Surrogate-model predictions for real and hypothetical materials

orthorhombic Pt₄TiMg₃ (space group Pmma) / ML-r2SCAN / T_lum (film thickness 10 nm) 21.1 %
monoclinic Y₂AgSbO₆ (space group P2₁/c) / ML-r2SCAN / vibrational free energy F_vib at T = 200 K 45.7 meV/atom
monoclinic Nb₃V₃Si₁₆NiIr (space group C2/m) / ML-r²SCAN+rVV10 / R at λ = 550 nm 50.3 %
orthorhombic Mn₄Ca₃Ge₄ (space group Immm) / ML-r2SCAN / lowest plasma frequency ω_p 0.81 eV
BaSi2F10 (space group C2) / ML-r²SCAN+U shifted to the HSE06 gap / reciprocal dispersive power 123
orthorhombic Be₄MgBaO₆ (space group Cmc2₁) / ML-r2SCAN / density 4.28 g cm⁻³
orthorhombic LiYBaTe₃ (space group Pnma), at 300 K / ML-r²SCAN+rVV10 / κ_L at 100 nm grain size 1.24 W/m·K
SrMnGe (space group P4/nmm) / ML-r²SCAN+rVV10 / E(lowest non-FM order) − E(FM) -260 meV per magnetic atom
Ni5Al2Au2 (space group P-3m1) / ML-r2SCAN / net spin moment 0.001 μ_B/atom
monoclinic Re₂PtPd₈ (space group C2/m) / ML-r2SCAN / imaginary part of the dielectric constant due to interband transitions at 0.5 eV 142
Ta8Si3Ni3MoN (space group R3) / ML-r2SCAN / vibrational free energy F_vib at T = 50 K 40.9 meV/atom
tetragonal AlCoRu₂ (space group P4/mmm) / ML-r2SCAN / Poisson's ratio 0.279
monoclinic TlYNa₂CsCl₈ (space group C2) / ML-r²SCAN+rVV10 / density of states effective mass for electrons 3.6 m₀
SrLa2SiO3N2 (space group P1) / ML-r2SCAN / largest gap in the vibrational density of states (VDOS) 131 1/cm
BaCu2SbAs (space group P4/nmm) / ML-r2SCAN / imaginary part of the dielectric constant due to interband transitions at 2 eV 5.29
orthorhombic Cr₃Mn₄Ta (space group Pmmm) / ML-r2SCAN / imaginary part of the dielectric constant due to interband transitions at 3 eV 18.6
tetragonal IrCr₈ (space group I4/mmm) / ML-r2SCAN / ρλ along the worst axis 27.6 ×10⁻¹⁶ Ω m²
NdLa (space group Fm-3m) / ML-r²SCAN+rVV10 / interband ε_2 averaged over 800–2500 nm 44.3
tetragonal PtTa₄B (space group P4/mcc) / ML-r2SCAN / E_coh with spin-orbit coupling 7.45 eV per atom
monoclinic Bi₇Ni₁₅In₃Cr₇O₄₈ (space group P2₁/c) / ML-r²SCAN+U shifted to the HSE06 gap / η_max of an ideal 0.5 μm thick solar cell (direct transitions only) 20.7 %
triclinic Pt₂Ge₂Au₃ (space group P1̄) / ML-r2SCAN / hyperbolic bandwidth 0.000 eV
orthorhombic Au₂AgCu₅ (space group Pbam) / ML-r2SCAN / R at λ = 450 nm 54.6 %
monoclinic WAlLu₂NaO₈ (space group P2₁), at 300 K / ML-r2SCAN / κ_lat 3.45 W/m·K
tetragonal MgPt₄ (space group I4/mmm) / ML-r2SCAN / R at λ = 633 nm 68.2 %